Estimates, from a fitted model

For each compound: ML-estimated band gap [electron-volts]; ML-estimated bulk modulus [gigapascals]; ML-estimated enthalpy of formation from the elements [eV/atom]
Ru0.3Ti0.7CdO3 | 1.91, 170, -2.15
AsCuSeSn | 0.77, 57, -0.21
Tl2Sn(SbSe3)2 | 0.90, 26.3, -0.35
Mg2TeCl2O3 | 4.77, 36.0, -2.11
Yb2HgS4 [Fd-3m] | 2.05, 73, -1.57
KLaZr0.3Ti0.7O4 | 4.01, 99, -3.32
K2Ag0.4Na0.6Br2I | 4.27, 15.8, -1.68
WSe1.55Te0.45 | 1.45, 49.4, -0.51